Estimated by a model fitted to DFT

{"compound": "4H-SiC", "space_group": "P63mc", "system": "Co on Si's site next to Cu on C's site", "method": "ML-HSE06", "binding energy (positive if they attract) (Co_Si(-2) + Cu_C(-2) → Co_Si–Cu_C(-4)) [eV]": -0.57}